Estimated by a model fitted to DFT

ML-predicted r2SCAN run on InP [F-43m], tellurium hopping via vacancies, zinc-blende, on P's site, paired with a vacancy of P, charge 0 finished: migration barrier = 2.59 eV
surrogate HSE06 run on rhombohedral FOY, migration of the vanadium interstitial, charge state +5 finished: migration barrier = 2.01 eV